Estimated by a model fitted to DFT

ML-predicted r²SCAN+rVV10 gives 1T'-MoTe<sub>2</sub> (001)/MnPS<sub>3</sub> (001) (remark: this method failed a lab check: work of separation) a separation work of 0.28 J/m².

ML-predicted r²SCAN+rVV10 gives MoP (10-10)/Ti (10-10) a separation work of 4.67 J/m².